Output of a DFT surrogate for known or invented materials (not calculations).

At the ML-r2SCAN level, AuNiPb3 in P21/m shows a lowest plasmon of 11.9 eV.

According to ML-r2SCAN, Ce5O5Pt5Ru3Ti2 in P-1 has a lowest plasmon of 12.1 eV.

At the ML-r2SCAN level, Fe4Ge4Ho3 in Immm shows a lowest plasmon of 16.7 eV.

According to ML-r2SCAN, Cu6NbNiSc2 in C2/m has a lowest plasmon of 13.2 eV.